Values estimated by a neural network for possibly hypothetical materials:

Ti2RuGa [P4/mmm] was studied in ML-r²SCAN, where its Poisson's ratio equals 0.320.
Ni2VRu3 [P63/mmc] was studied in ML-r²SCAN, where its Poisson's ratio equals 0.317.
LaAg2GeSn [I4/mmm] was studied in ML-r²SCAN, where its Poisson's ratio equals 0.287.
Ti2VSn2C2 [Amm2] was studied in ML-r²SCAN, where its Poisson's ratio equals 0.239.
Within ML-r²SCAN, NiAl6 [I4/mmm] is found to have a Poisson's ratio of 0.325.
Within ML-r²SCAN, Hf3IrAu2Al3 [P-62m] is found to have a Poisson's ratio of 0.292.
Within ML-r²SCAN, CaY2Mn10Al20Pd4 [P-3m1] is found to have a Poisson's ratio of 0.214.
Within ML-r²SCAN+rVV10, MoGeTe [P21/m] is found to have a Poisson's ratio of 0.229.